Values estimated by a neural network for possibly hypothetical materials

[ML-r2SCAN] orthorhombic U-Nb-Ga compound UNbGa4 [Pbam, no. 55]: highest spin moment in any atom-centred sphere = 2.3 μB
[ML-r2SCAN+U] tetragonal BaMg6Ti2CrO11 [P4/mmm, no. 123]: highest spin moment in any atom-centred sphere = 2.9 μB
[ML-r2SCAN] orthorhombic Ni-Zn-Ga compound Ni5Zn3Ga2 [Cmmm, no. 65]: highest spin moment in any atom-centred sphere = 0.3 μB
[ML-r2SCAN] orthorhombic V-Cr-Ru compound V3CrRu4 [Pmmm, no. 47]: highest spin moment in any atom-centred sphere = 2.8 μB
[ML-r2SCAN+U] triclinic titanium gallium chromium oxide Ti2GaCrO6 [P1, no. 1]: highest spin moment in any atom-centred sphere = 2.6 μB
[ML-r2SCAN+U] Mg10Mn2Fe3MoO18 [Pmn21]: highest spin moment in any atom-centred sphere = 4.0 μB
[ML-r2SCAN] monoclinic titanium manganese antimonide TiMn2Sb4 [C2/m, no. 12]: highest spin moment in any atom-centred sphere = 3.6 μB
[ML-r2SCAN+rVV10] Nb2IrS6 [C2/m]: highest spin moment in any atom-centred sphere = 0.3 μB
[ML-r2SCAN] triclinic europium vanadium iridium oxide Eu2VIrO6 [P-1, no. 2]: highest spin moment in any atom-centred sphere = 6.5 μB
[ML-r2SCAN] hexagonal calcium magnesium cobalt silicide Ca3MgCo4Si4 [P63cm, no. 185]: highest spin moment in any atom-centred sphere = 0.9 μB
[ML-r2SCAN] LaCoP2 [P4/nmm]: highest spin moment in any atom-centred sphere = 0.6 μB
[ML-r2SCAN] tetragonal vanadium iridium arsenide VIr7As2 [I4/mmm, no. 139]: highest spin moment in any atom-centred sphere = 0.8 μB